Estimates, from a fitted model

compound | ML-estimated formation enthalpy [eV/atom]
Na2Sn6O13, -1.95
Re₂MnRb₅Br₁₅, -1.28
SnO3, -1.18
SmPPdO₆, -2.37
EuPtF6 (R-3m), -2.70
BeMoO4, -2.32
Si0.12P0.88, -0.12
GdKCs₂Cl₆, -2.48
Ir₆Co₄S₁₉ (No. 197), -0.51
Pt₂La₂O₇ (No. 227), -2.19
Eu2Au2SO5, -2.02
Al₀.₉₃Sn₀.₀₇, -0.03
Nb₄.₇₇Te₁.₂Se₂.₈, -0.69
As₀.₄₆ISb₀.₅₄S (No. 62), -0.26
CsGaBr₄ (cesium tetrabromogallate), -1.50
Ce₀.₅Ho₀.₅, -0.06
Sn₂CeO₆, -2.53
SnPr₃P, -1.12
HfFe, -0.29
P₃Pt, -0.57
Fe₄LuY₈, -0.07
Cd2Mo3Br, -0.04
HfAl0.64Zn2.36, -0.36
Rb₃NaSe₂O₈, -1.62